These calculated values have been blurred a little, so none is exact

[approximate HSE06] monoclinic HfO2, Ti replacing a Hf atom beside Lu on the Hf site: binding energy (positive if they attract) (Lu_Hf(0) + Ti_Hf(0) → Lu_Hf–Ti_Hf(0)) = 0.12 eV
[approximate HSE06] alpha-Al2O3 (R-3c), Ti substituting for Al and the Zn-on-Al substitution on neighbouring sites: binding energy (positive if they attract) (Fermi level at the valence band's top) = -0.17 eV
[approximate HSE06] alpha-quartz SiO2 (P3221), Al atom occupying a Si site next to an Al atom occupying a Si site: binding energy, neutral complex from neutral partners = 0.07 eV